{"compound": "(1-10)-oriented Ti₄MnMo₃C₄ surface", "space_group": "P1", "method": "ML-DFT-r2SCAN", "work function [eV]": 3.9}
{"compound": "(100)-oriented GeSr₃Ti₄O₁₂ surface", "space_group": "I4mm", "system": "from the bulk band edges", "method": "ML-DFT-HSE06", "ionization potential [eV]": 5.8}
{"compound": "2L-BiSe₂", "method": "ML-r²SCAN+rVV10", "remark": "this method failed a lab check", "work of separation [J/m²]": 0.34}
{"compound": "TiSn₃", "space_group": "Pm-3m", "method": "ML-r²SCAN+rVV10, quasi-harmonic to first order", "mean linear thermal expansion at 300 K by r2SCAN [10⁻⁶/K]": 18}
{"compound": "Ti(10-11)–MoSe₂ monolayer interface", "method": "ML-r²SCAN+rVV10 with HSE06 band edges", "remark": "this method failed a lab check", "electron barrier [eV]": 0.9}
{"compound": "Zn2CuSi6Ru2Pt", "space_group": "P-1", "method": "ML-DFT-r2SCAN", "shear modulus [GPa]": 73}
{"compound": "Y2PtPbO7", "space_group": "Ima2", "method": "ML-DFT-HSE06", "electronic permittivity": 5.2}
{"compound": "(031)-oriented K₂Ir₂Pd₂SnAs₃ surface", "space_group": "Imm2", "method": "ML-DFT-r2SCAN", "adsorption energy of H by r2SCAN [eV]": -0.5}
{"compound": "SiO2", "space_group": "P42/mnm", "system": "(100) surface", "method": "ML-DFT-r2SCAN", "ionization potential [eV]": 8.7}
{"compound": "Ba₂TeI₂", "space_group": "P-3m1", "method": "ML-r²SCAN+rVV10", "estimated band gap [eV]": 3.0}
{"compound": "(100)-oriented Yb₆Si₂AuO₄ surface", "space_group": "Pnma", "method": "ML-DFT-r2SCAN", "surface energy [J/m2]": 1.1}
{"compound": "AlGaN₂(10-10) contacted by YTe", "method": "ML-r²SCAN with HSE06 band edges", "remark": "this method failed a lab check", "electron barrier [eV]": 1.5}